Predictions of a model fitted to DFT for known or invented materials.

At the ML-r2SCAN meta-GGA level, LiGd3Ti2O9 (P-3m1) shows an estimated electronic band gap E<sub>g</sub> with SOC included of 3.2 eV. According to ML-r2SCAN meta-GGA, SAu<sub>5</sub>As (P4/mmm) has a minimum plasma frequency of 4.0 eV. At the ML-r2SCAN meta-GGA level, Zr2GeBi7Sb22 (C2) shows an atomic volume of 31 Å³ per atom. At the ML-r2SCAN meta-GGA level, Hf<sub>2</sub>ScPdCu<sub>2</sub>Al<sub>3</sub> (Amm2) shows a ν of 0.29. At the ML-r2SCAN meta-GGA level, YMgAuO<sub>3</sub> (P2<sub>1</sub>/m) shows a DOS effective mass m*<sub>DOS</sub> (holes) of 3.1 mₑ. According to ML-r2SCAN meta-GGA, Ba<sub>2</sub>ZnAs<sub>2</sub> (Ibam) has a mean LO phonon frequency ω<sub>LO</sub> of 21 meV. According to ML-r2SCAN meta-GGA, Ba2Co4Zn3In (P-4m2) has a volume magnetization μ<sub>0M</sub> of 0.03 T. According to ML-r2SCAN with HSE06's shift, a-La<sub>2</sub>O<sub>3</sub>-SiO<sub>2</sub>-Al<sub>2</sub>O<sub>3</sub> (molar ratio 48.8:45:6.2) (remark: a learned potential made the glass; this method failed a lab check) has an index of refraction (n) for 633 nm light of 1.90. At the ML-r2SCAN meta-GGA level, BaNb<sub>2</sub>Cu<sub>2</sub>Ni<sub>2</sub>Pt (I4/mmm) shows a DOS(E<sub>F</sub>) of 0.63 per eV per atom. According to ML-r2SCAN meta-GGA, ScPdCu<sub>2</sub> (Cmcm) has an atomic volume of 15 Å³ per atom. At the ML-r2SCAN meta-GGA level, Rh6In2C (Fm-3m) shows a zero-point vibrational energy (ZPVE) of 37 meV per atom. At the ML-r2SCAN meta-GGA level, Ca3CuOP2 (P4/mmm) shows a density ρ of 3.2 g/cc.